{"compound": "VTlSO6", "space_group": "P312", "method": "ML-DFT-r2SCAN", "electron effective mass m* [m_e]": 1.53}
{"compound": "Zr2Pd2AlSb", "space_group": "I-42d", "method": "ML-DFT-r2SCAN", "electron effective mass m* [m_e]": 0.65}